Learned estimates of DFT results for real and hypothetical materials (not calculations).

When Cu4PrLi2 in R-3m, no. 166 is calculated with ML-DFT-r2SCAN, the phonon-limited resistivity at 300 K is 29.0 μΩ cm.
When Na<sub>4</sub>Hf<sub>3</sub>Ti<sub>9</sub>N<sub>14</sub> in R-3m is calculated with ML-DFT-r2SCAN, the phonon-limited resistivity at 300 K is 55 μΩ cm.
We ran ML-DFT-r2SCAN on Sc<sub>2</sub>AlGe<sub>3</sub> in P6<sub>3</sub>/mmc and found that its phonon-limited resistivity at 300 K is 35.8 μΩ cm.
When Nd4As3S in Cmmm is calculated with ML-DFT-r2SCAN, the phonon-limited resistivity at 300 K is 21.1 μΩ cm.
We ran ML-DFT-r2SCAN on LuNiN<sub>2</sub> in Amm2 and found that its phonon-limited resistivity at 300 K is 46.1 μΩ cm.
When Ag<sub>3</sub>W in Cmcm is calculated with ML-PBEsol with spin–orbit coupling, the phonon-limited resistivity at 300 K is 11.0 μΩ cm.
We ran ML-PBEsol with spin–orbit coupling on SrCa<sub>2</sub>Pd<sub>2</sub> in C2/m and found that its phonon-limited resistivity at 300 K is 18.6 μΩ cm.
We ran ML-DFT-r2SCAN on Cs2Au3 in Immm and found that its phonon-limited resistivity at 300 K is 25.9 μΩ cm.
We ran ML-DFT-r2SCAN on SrPr<sub>2</sub>Bi<sub>6</sub> in P6/mmm and found that its phonon-limited resistivity at 300 K is 68 μΩ cm.
When NdGa<sub>2</sub>Si<sub>3</sub>Ni<sub>5</sub>Ag<sub>2</sub> in Amm2 is calculated with ML-DFT-PBEsol, the phonon-limited resistivity at 300 K is 21.6 μΩ cm.
When Ta<sub>4</sub>Fe<sub>5</sub>Zn in Pmmm is calculated with ML-DFT-r2SCAN, the phonon-limited resistivity at 300 K is 42.4 μΩ cm.
We ran ML-DFT-r2SCAN on FeCrTe<sub>4</sub> in P-1 and found that its phonon-limited resistivity at 300 K is 142 μΩ cm.
When LiCu<sub>2</sub>Ga<sub>4</sub> in P4/mmm is calculated with ML-DFT-PBEsol, the phonon-limited resistivity at 300 K is 7.7 μΩ cm.
When InTaO in P21/m is calculated with ML-DFT-PBEsol, the phonon-limited resistivity at 300 K is 28.8 μΩ cm.
When Pd<sub>4</sub>InAl in P4/nmm is calculated with ML-DFT-r2SCAN, the phonon-limited resistivity at 300 K is 7.1 μΩ cm.
We ran ML-DFT-r2SCAN on La2Cr2Ir6Pt5Au5 in Cm and found that its phonon-limited resistivity at 300 K is 70 μΩ cm.
We ran ML-DFT-r2SCAN on Mg5Pt6Ge in Cmmm and found that its phonon-limited resistivity at 300 K is 6.7 μΩ cm.
When Pd<sub>2</sub>In in Pnma is calculated with ML-DFT-r2SCAN, the phonon-limited resistivity at 300 K is 10.7 μΩ cm.
When Mg<sub>10</sub>Tc<sub>2</sub>O<sub>7</sub> in P3m1 is calculated with ML-DFT-r2SCAN, the phonon-limited resistivity at 300 K is 46.3 μΩ cm.
We ran ML-DFT-r2SCAN on CaY<sub>3</sub>Ru in P2<sub>1</sub>/m and found that its phonon-limited resistivity at 300 K is 95 μΩ cm.
When YZr<sub>2</sub>C<sub>3</sub> in Pmm2 is calculated with ML-DFT-r2SCAN, the phonon-limited resistivity at 300 K is 27.2 μΩ cm.
We ran ML-DFT-r2SCAN on Ca<sub>4</sub>Mg<sub>3</sub>Sc<sub>4</sub>Cu<sub>3</sub>Si<sub>2</sub> in P-1 and found that its phonon-limited resistivity at 300 K is 82 μΩ cm.
We ran ML-DFT-r2SCAN on PtSc<sub>6</sub>S<sub>4</sub> in I4/mmm and found that its phonon-limited resistivity at 300 K is 55 μΩ cm.
We ran ML-DFT-r2SCAN on LaScP in I4/mmm and found that its phonon-limited resistivity at 300 K is 72 μΩ cm.
We ran ML-DFT-r2SCAN on Ta<sub>9</sub>Nb<sub>2</sub>Si<sub>3</sub>H<sub>6</sub> in P-3m1 and found that its phonon-limited resistivity at 300 K is 27.1 μΩ cm.
We ran ML-PBEsol with spin–orbit coupling on Hf<sub>2</sub>Ti<sub>4</sub>Sn<sub>5</sub>P<sub>2</sub>Rh<sub>6</sub> in P-62m and found that its phonon-limited resistivity at 300 K is 110 μΩ cm.
We ran ML-PBEsol with spin–orbit coupling on Sr<sub>2</sub>PtZn in Amm2 and found that its phonon-limited resistivity at 300 K is 22.8 μΩ cm.
When Ca<sub>2</sub>Rh<sub>3</sub>Si in P6<sub>3</sub>/mmc is calculated with ML-DFT-PBEsol, the phonon-limited resistivity at 300 K is 27.2 μΩ cm.
We ran ML-DFT-r2SCAN on IrB in R-3m and found that its phonon-limited resistivity at 300 K is 8.0 μΩ cm.
We ran ML-PBEsol with spin–orbit coupling on Ca6Mg5Ag in Cmmm and found that its phonon-limited resistivity at 300 K is 16.5 μΩ cm.
When Rh<sub>5</sub>Si<sub>3</sub> in I4/mcm is calculated with ML-DFT-r2SCAN, the phonon-limited resistivity at 300 K is 60 μΩ cm.
We ran ML-DFT-r2SCAN on Ag<sub>5</sub>Au<sub>2</sub>Zn<sub>4</sub> in C2/m and found that its phonon-limited resistivity at 300 K is 7.8 μΩ cm.